# ML estimates for possibly hypothetical materials

crystal; space group; functional; estimated energy gap [eV]
Na2AgPS4; P-1; ML-HSE06; 3.32
Ba6Si2Te5Se5; R3; ML-HSE06; 2.52
Mg6Zn2CdF18; P2_1/c; ML-HSE06; 7.24
CaBeS2; R-3m; ML-DD-RSH-CAM; 4.20